formula & space group & system & method & E_vac − E_VBM [eV] \\
\hline
Na4BiSc3S8 & R-3m & (0001) surface, from the bulk band edges & ML-hybrid DFT (HSE06) & 3.2 \\
GdAl35N36 & P41 & (110) facet, from the bulk band edges & ML-DFT (r2SCAN) & 5.5 \\
Ca5W2N7 & P-1 & (001) facet, from the bulk band edges & ML-DFT (r2SCAN) & 3.6 \\
Li2MnTiO4 & P1 & (010) facet, from the bulk band edges & ML-r²SCAN+U & 4.5 \\
nickel(II) orthosilicate & Imma & (101) facet, from the bulk band edges & ML-hybrid DFT (HSE06) & 5.2 \\
KLi3ZrO4 & P-1 & (001) facet, from the bulk band edges & ML-DFT (r2SCAN) & 4.7 \\
BaZrSiS5 & C2/c & (100) facet, from the bulk band edges & ML-DFT (r2SCAN) & 5.9 \\
Bi2Fe2S5 & Cmc21 & (100) surface, from the bulk band edges & ML-DFT (r2SCAN) & 4.8 \\
ZnLa2HfO6 & P21/c & (111) facet, from the bulk band edges & ML-hybrid DFT (HSE06) & 6.9 \\
BaMn(CO3)2 & R-3 & (0001) surface, from the bulk band edges & ML-r²SCAN+U & 4.2 \\
Sr2MnTe3 & Pnma & (101) surface, from the bulk band edges & ML-hybrid DFT (HSE06) & 4.9 \\
ZnMo2O5 & Cc & (110) facet, from the bulk band edges & ML-hybrid DFT (HSE06) & 5.5 \\
Be15WS16 & I-43m & (100) facet, from the bulk band edges & ML-hybrid DFT (HSE06) & 5.1 \\
Co3V2O8 & Cmc21 & (110) surface, from the bulk band edges & ML-hybrid DFT (HSE06) & 7.9 \\
RaSiO3 & Pnma & (101) facet, from the bulk band edges & ML-DFT (r2SCAN) & 5.1 \\
Ca9Ni3Mo4O24 & I4/m & (101) surface, from the bulk band edges & ML-r²SCAN+U & 5.4 \\
BaY2Si2S7F2 & P-1 & (10-3) facet, from the bulk band edges & ML-DFT (r2SCAN) & 6.5 \\
Ba3NaLi2Al3Te3O18 & P-1 & (100) facet, from the bulk band edges & ML-hybrid DFT (HSE06) & 6.7 \\
Ca2Cu(PO4)2 & C2/m & (310) facet, from the bulk band edges & ML-hybrid DFT (HSE06) & 8.3 \\
Al2TeS2 & I41md & (110) facet, from the bulk band edges & ML-hybrid DFT (HSE06) & 6.1 \\
KBiO2 & R-3m & (21-34) surface, from the bulk band edges & ML-hybrid DFT (HSE06) & 4.2 \\
TaZn4Ge2MoO10 & Fm-3m & (110) facet, from the bulk band edges & ML-hybrid DFT (HSE06) & 4.9 \\
Gd3AlO6 & R-3 & (11-20) facet, from the bulk band edges & ML-DFT (r2SCAN) & 4.4 \\
BaZr2F10 & C2/c & (010) facet, from the bulk band edges & ML-DFT (r2SCAN) & 9.5 \\